Rough figures, taken from calculations and perturbed at random

Calculations on the Sc_Hf–Ta_Hf center in HfO₂ (hafnium oxide) (space group Pca2₁, #29) with approximate hybrid DFT (HSE06) yield an E_bind for (Sc_Hf–Ta_Hf)[−1] formed from Sc_Hf[−1] + Ta_Hf[0] (energy released on pairing) of 0.17 eV.